- MgO [No. 160], native magnesium interstitial, at the defect's most favorable μ limit: ML-r²SCAN with HSE06 band edges (remark: further charges may be stable) defect formation energy ΔHD,q (q = +2, EF = EV) -4.63 eV
- Hf2ON2 [No. 139], carbon at the oxygen position, at the defect's most favorable μ limit: ML-r²SCAN with HSE06 band edges (remark: further charges may be stable) defect formation energy ΔHD,q (q = +2, EF = EV) 3.76 eV
- Mn2O3(SeO3)2 [No. 14], manganese monovacancy, at the defect's most favorable μ limit: ML-r²SCAN+rVV10 with HSE06 band edges (remark: further charges may be stable) defect formation energy ΔHD,q (q = +2, EF = EV) 2.86 eV
- Ag3Bi3GeS8 [No. 166], sulfur monovacancy, at the defect's most favorable μ limit: ML-r²SCAN with HSE06 band edges (remark: further charges may be stable) defect formation energy ΔHD,q (q = +2, EF = EV) -0.07 eV
- Ag2InAlTe4 [No. 82], germanium at the indium position, at the defect's most favorable μ limit: ML-r²SCAN+rVV10 with HSE06 band edges (remark: further charges may be stable) defect formation energy ΔHD,q (q = +2, EF = EV) 0.54 eV
- Ca3GaN3 [No. 14], titanium at the gallium position, at the defect's most favorable μ limit: ML-r²SCAN with HSE06 band edges (remark: further charges may be stable) defect formation energy ΔHD,q (q = +2, EF = EV) -1.57 eV
- Cu2Ga2Se3S [C2], Ga on Cu's site, in the growth that favours it most: ML-r²SCAN with HSE06 band edges (remark: further charges may be stable) defect formation energy ΔHD,q (q = +2, EF = EV) -0.33 eV
- Ga2Se3 [No. 9], selenium monovacancy, at the defect's most favorable μ limit: ML-r²SCAN+rVV10 with HSE06 band edges (remark: further charges may be stable) defect formation energy ΔHD,q (q = +2, EF = EV) 0.76 eV
- Mg2BaZnSe4 [No. 121], antisite magnesium on the zinc sublattice, at the defect's most favorable μ limit: ML-r²SCAN+rVV10 with HSE06 band edges (remark: further charges may be stable) defect formation energy ΔHD,q (q = +2, EF = EV) 0.55 eV
- GaAl3As4 [No. 215], antisite arsenic on the gallium sublattice, at the defect's most favorable μ limit: ML-r²SCAN with HSE06 band edges (remark: further charges may be stable) defect formation energy ΔHD,q (q = +2, EF = EV) -0.02 eV
- takedaite (Ca3(BO3)2), nitrogen at the oxygen position, at the defect's most favorable μ limit: ML-r²SCAN with HSE06 band edges (remark: further charges may be stable) defect formation energy ΔHD,q (q = +2, EF = EV) 1.06 eV
- LiTbZnSe3 [No. 1], zinc monovacancy, at the defect's most favorable μ limit: ML-r²SCAN+rVV10 with HSE06 band edges (remark: further charges may be stable) defect formation energy ΔHD,q (q = +2, EF = EV) 1.02 eV
- CsTaO3 [P4mm], interstitial Ta, in the growth that favours it most: ML-r²SCAN with HSE06 band edges (remark: further charges may be stable) defect formation energy ΔHD,q (q = +2, EF = EV) -2.22 eV
- OsAs2Se [No. 58], antisite selenium on the arsenic sublattice, at the defect's most favorable μ limit: ML-r²SCAN with HSE06 band edges (remark: further charges may be stable) defect formation energy ΔHD,q (q = +2, EF = EV) 0.40 eV
- La2O3 [Pnma], O vacancy, in the growth that favours it most: ML-r²SCAN with HSE06 band edges (remark: further charges may be stable) defect formation energy ΔHD,q (q = +2, EF = EV) -6.60 eV
- CdGaAsSe3Br2 [I-4m2], Cd vacancy, in the growth that favours it most: ML-r²SCAN with HSE06 band edges (remark: further charges may be stable) defect formation energy ΔHD,q (q = +2, EF = EV) 0.98 eV
- Cd4BeS5 [No. 82], sulfur monovacancy, at the defect's most favorable μ limit: ML-r²SCAN+rVV10 with HSE06 band edges (remark: further charges may be stable) defect formation energy ΔHD,q (q = +2, EF = EV) -1.28 eV
- Ca5Ga6O14 [No. 36], magnesium at the gallium position, at the defect's most favorable μ limit: ML-r²SCAN with HSE06 band edges (remark: further charges may be stable) defect formation energy ΔHD,q (q = +2, EF = EV) 1.07 eV
- Cs3Bi2Br9 perovskite, selenium at the bromine position, at the defect's most favorable μ limit: ML-r²SCAN+rVV10 with HSE06 band edges (remark: further charges may be stable) defect formation energy ΔHD,q (q = +2, EF = EV) 1.00 eV
- olivine-type Ca2SiS4, phosphorus at the sulfur position, at the defect's most favorable μ limit: ML-r²SCAN with HSE06 band edges (remark: further charges may be stable) defect formation energy ΔHD,q (q = +2, EF = EV) 0.35 eV
- Li2TaNbO6 [No. 146], hafnium at the niobium position, at the defect's most favorable μ limit: ML-r²SCAN with HSE06 band edges (remark: further charges may be stable) defect formation energy ΔHD,q (q = +2, EF = EV) -0.32 eV
- Ba2TiO4 [Pnma], interstitial O, in the growth that favours it most: ML-r²SCAN+rVV10 with HSE06 band edges (remark: further charges may be stable) defect formation energy ΔHD,q (q = +2, EF = EV) 0.40 eV
- Bi2O3 [No. 173], native oxygen interstitial, at the defect's most favorable μ limit: ML-r²SCAN with HSE06 band edges (remark: further charges may be stable) defect formation energy ΔHD,q (q = +2, EF = EV) 0.04 eV
- LaTaO4 [C2/c], interstitial La, in the growth that favours it most: ML-r²SCAN with HSE06 band edges (remark: further charges may be stable) defect formation energy ΔHD,q (q = +2, EF = EV) -2.32 eV